Machine-learning estimates, not calculations

Within estimated HSE06, Hf on Zn's site next to interstitial Zn in zinc-blende ZnS (remark: shallow levels aren't counted) is found to have a ε(+4/+2) referenced to the valence band edge of 1.26 eV.
Within ML-HSE06, the nearest-neighbour pair of F at an interstitial site and the N interstitial in α-quartz SiO2 (remark: shallow levels aren't counted) is found to have a transition level above valence band (-1/-2) of 4.99 eV.
Within surrogate HSE06, the Cd_Zr-Cl_i complex in monoclinic ZrO2 (remark: shallow levels aren't counted) is found to have an energy of the +2/+1 transition above the valence band top of 0.4 eV.
The 1NN complex of a single W atom replacing Al with N on the O sublattice in α-Al2O3 was studied in surrogate HSE06 (remark: shallow levels aren't counted), where its energy of the +4/+3 transition above the valence band top equals 0.24 eV.
Within estimated HSE06, substitutional S on the O site directly beside Sc on the In sublattice in bixbyite In2O3 [Ia-3] (remark: shallow levels aren't counted) is found to have a ε(+2/0) above the valence band maximum of 1.72 eV.
Within surrogate HSE06, Sr substituting for Hf and C occupying one Hf site on neighbouring sites in HfZrO4 [Pc] (an ordered alloy) (remark: shallow levels aren't counted) is found to have a -2/-4 level relative to the VBM of 4.73 eV.
The Pd_Si-Pd_Si pair in silicon was studied in estimated HSE06 (remark: shallow levels aren't counted), where its energy of the +1/0 transition above the valence band top equals 0.27 eV.
Within estimated HSE06, a complex of P on the B site and Ta replacing a B atom in zinc-blende BAs (remark: shallow levels aren't counted) is found to have a transition level above valence band (+2/+1) of 1.03 eV.
A nearest-neighbor pair of substitutional As on the N sublattice and an Al_Si substitution in β-Si3N4 was studied in ML-predicted HSE06 (remark: shallow levels aren't counted), where its E(+1/0) − E_VBM equals 1.37 eV.
Within ML-estimated HSE06, manganese on the gallium site paired with an extra, interstitial nickel atom in wurtzite GaN (remark: shallow levels aren't counted) is found to have a (+1/0) level measured from the valence band maximum of 1.22 eV.
Within estimated HSE06, the nearest-neighbour configuration of Fe substituting for Al and the Ga-on-Al substitution in wurtzite AlN (remark: shallow levels aren't counted) is found to have a +1/0 thermodynamic level (from VBM) of 0.44 eV.
A nearest-neighbor pair of a Cl_i interstitial and a Mn_C substitution in 4H-SiC was studied in ML-estimated HSE06 (remark: shallow levels aren't counted), where its thermodynamic charge transition level (0/-2) from the valence band equals 2.9 eV.